Estimated by a model fitted to DFT

Task: estimate the ML-hybrid DFT (HSE06) result for the B_W-Ba_W complex in 2H-WS₂.
Answer: pairing energy for B_W[2-] + Ba_W[1-] → (B_W-Ba_W)[3-] (isolated defects minus complex) 0.99 eV

Task: estimate the ML-hybrid DFT (HSE06) result for Re on Ga's site next to Zn on Ga's site in zinc-blende GaP (space group F-43m).
Answer: pairing energy for Re_Ga[1+] + Zn_Ga[1-] → (Re_Ga-Zn_Ga)[0] (isolated defects minus complex) 0.43 eV

Q: What does ML-DFT (r2SCAN) give for O-vacancy-assisted migration of O-site Te in garnet Y₃Al₅O₁₂ (neutral charge state)?
A: The migration barrier is 4 eV.

Task: estimate the estimated hybrid DFT (HSE06) result for the Mg_Si-Crᵢ complex in α-quartz SiO₂ (space group P3₂21).
Answer: pairing energy for Fermi energy at the conduction band edge (isolated defects minus complex) 0.22 eV

Q: What does surrogate hybrid DFT (HSE06) give for P on O's site next to interstitial Na in HfO2 (space group Pca21) (remark: shallow levels aren't counted)?
A: The (6+/8+) thermodynamic transition level above the valence band edge is 1.13 eV.

Task: estimate the ML-estimated DFT (r2SCAN) result for Zr-vacancy-assisted migration of Zr-site Sc in tetragonal ZrO₂ (5- charge state).
Answer: migration barrier 2.91 eV

Q: What does ML-hybrid DFT (HSE06) give for the Ga_P-Cᵢ complex in InP (remark: shallow levels aren't counted)?
A: The acceptor ionization energy (1-/0) is 1.26 eV.

Q: What does ML-hybrid DFT (HSE06) give for the Sc_Al-Sr_Al complex in AlN?
A: The pairing energy for neutral defects (isolated defects minus complex) is 0.06 eV.

Task: estimate the surrogate hybrid DFT (HSE06) result for S on N's site next to interstitial O in wurtzite GaN (space group P63mc).
Answer: pairing energy for S_N[1+] + Oᵢ[2-] → (S_N-Oᵢ)[1-] (isolated defects minus complex) 1.19 eV

Q: What does ML-hybrid DFT (HSE06) give for the Na_B-Ta_B complex in hexagonal BN (remark: shallow levels aren't counted)?
A: The (1-/0) thermodynamic transition level below the conduction band edge is 1.84 eV.

Q: What does ML-predicted hybrid DFT (HSE06) give for the Be_Zn-C_Zn complex in ZnO?
A: The pairing energy for Fermi energy at the valence band edge (isolated defects minus complex) is 0.33 eV.

Task: estimate the ML-estimated DFT (r2SCAN) result for diffusion of interstitial vanadium in bixbyite Y₂O₃ (3+ charge state).
Answer: migration barrier 1.8 eV